Estimates, from a fitted model

Table. ML-estimated energy gap [eV].
EuSm2Se4 (I-43d) | 1.45
GdHO2 | 5.68
Sb0.259Zn0.8874Be0.0986Te0.755 | 1.71
La2Pr12S9N6F6 | 2.18
Nd3InS5O | 2.09
NdSbTeS2 | 0.89
Cs4CuBi2Cl12 | 2.06
RbErCdTe3 | 1.79